Estimates, from a fitted model

# ML-estimated band gap [eV]; ML-estimated enthalpy of formation from the elements [eV per atom]; ML-estimated mean atomic volume [Å³ per atom]; ML-estimated bulk modulus [GPa]; ML-estimated melting point [K]
HoNbO$_{7}$Tb$_{2}$: 3.82 -3.64 13.25 150 2286
Sm2.92Dy0.08TaO7 [C2221]: 4.38 -3.66 14.00 140 2432
Bi$_{2}$Cl$_{2}$CrO$_{11}$: 2.95 -0.67 14.81 37 694
LiIn$_{2}$CuSe$_{0.8}$S$_{3.2}$: 1.87 -0.83 22.3 52 1252
Ag2AlGaSe4: 2.20 -0.62 24.2 55 1165
TlSn2PbI7: 1.98 -0.54 39.6 16 618
Te$_{0.77}$Se$_{0.23}$: 0.62 -0.04 31.4 20 658
Bi1.9Sb0.1Te1.7Se1.3: 0.24 -0.22 31.3 41 902